Values estimated by a neural network for real and hypothetical materials (not calculations).

| crystal | symmetry | system | method | remark | result |
|---|---|---|---|---|---|
| rhombohedral Ge | R-3m, No. 166 | isolated Zr impurity | ML-r2SCAN+rVV10 | - | heat of solution from its element 0.65 eV |
| kesterite Ag<sub>2</sub>ZnSnTe<sub>4</sub> | - | Sr on the Ag site | ML-HSE06 hybrid DFT | further charges may be stable | transition level above valence band (+1/0) 0.87 eV |
| Te<sub>2</sub>SO<sub>7</sub> (010)/TiO<sub>2</sub> (110) [P4<sub>2</sub>/mnm] interface, lattice match 2 | - | - | ML-r2SCAN+rVV10 | this method failed a lab check | work of separation 0.25 J/m² |
| Cd2ZnO3 | Imm2 | Na on Zn's site, in the growth that favours it most | ML-r2SCAN with HSE06 band edges | further charges may be stable | formation energy with Fermi level in mid gap 1.67 eV |
| orthorhombic Zr<sub>3</sub>RhPt<sub>2</sub>ZnAl<sub>2</sub> | Amm2, No. 38 | - | ML-r2SCAN meta-GGA | - | energy of formation -0.99 eV per atom |
| KRbCa2GaO6 | C2/m | - | ML-r2SCAN meta-GGA | - | mean electron mass 4.2 electron masses |
| trigonal Pb<sub>3</sub>Fe<sub>2</sub>PdO<sub>9</sub> | P-3m1, No. 164 | - | ML-r2SCAN+U | - | plasma frequency 1.44 eV |
| amorphous Al33Hf31Lu26Sc10 oxide | - | - | ML-r2SCAN+rVV10 | a learned potential made the glass | formation energy -3.61 eV/atom |
| monoclinic Ti<sub>4</sub>OV | P2/m, No. 10 | (011)-oriented surface | ML-r2SCAN meta-GGA | - | work function 3.55 eV |
| tetragonal Na<sub>4</sub>MoSeS<sub>4</sub> | I-42d, No. 122 | (211)-oriented surface | ML-r2SCAN+rVV10 | - | surface energy 0.36 J/m² |
| CaTiO3 | R-3c | - | ML-DD-RSH-CAM with spin-orbit coupling | - | estimated band gap 4.73 eV |
| PrB<sub>6</sub> (111)/CaO (100) interface, lattice match 2 | - | - | ML-r2SCAN+rVV10 | this method failed a lab check | work of separation 0.77 J/m² |
| β-Al<sub>0.75</sub>In<sub>0.5</sub>Ga<sub>0.75</sub>O<sub>3</sub>–β-Ga<sub>2</sub>O<sub>3</sub> heterointerface grown on β-Al<sub>0.5</sub>Ga<sub>1.5</sub>O<sub>3</sub>(−201) | - | - | an ML model of a dielectric-dependent hybrid + SOC | this method failed a lab check | electron barrier from the first layer into the second -0.14 eV |
| hexagonal Ti | P6<sub>3</sub>/mmc, No. 194 | isolated Sn impurity | ML-r2SCAN meta-GGA | - | heat of solution from its element -1.10 eV |
| AlP<sub>0.75</sub>As<sub>0.25</sub>–GaAs heterointerface grown on Ge(110) | - | - | ML-HSE06 + SOC | this method failed a lab check | electron barrier from the first layer into the second 0.14 eV |
| a-Ti<sub>9.3</sub>Zr<sub>8.3</sub>Ta<sub>8.3</sub>Te<sub>6.1</sub>O<sub>68.1</sub> | - | - | ML-r2SCAN+rVV10 | a learned potential made the glass | Young's modulus 93 GPa |
| tetragonal Au | I4/mmm, No. 139 | isolated Al impurity | ML-r2SCAN meta-GGA | - | heat of solution from its element -0.86 eV |
| FeCo4P5PbO19 | P1 | - | ML-HSE06 hybrid DFT | - | electronic permittivity 3.26 |
| tetragonal IrTa<sub>4</sub>Mo | P4/mmm, No. 123 | (101)-oriented surface | ML-DFT (PBEsol) | - | work function 3.99 eV |
| monoclinic AlTaO<sub>4</sub> | C2/m, No. 12 | W on the Ta site | ML-r2SCAN with HSE06 band edges | further charges may be stable | transition level above valence band (+1/0) 3.96 eV |
| alpha-Cr | - | isolated Zr impurity | ML-r2SCAN meta-GGA | - | heat of solution from its element 1.79 eV |
| trigonal BaZn<sub>2</sub>P<sub>2</sub> | P-3m1, No. 164 | (10-13)-oriented surface, from the bulk band edges | ML-HSE06 hybrid DFT | - | ionization potential 3.79 eV |
| SrMgAs2In2 | P-3m1 | - | ML-r2SCAN meta-GGA | - | shear modulus 23.9 GPa |
| MgAg2Ge | Cmmm | - | ML-r2SCAN meta-GGA | - | estimated band gap 0.00 eV |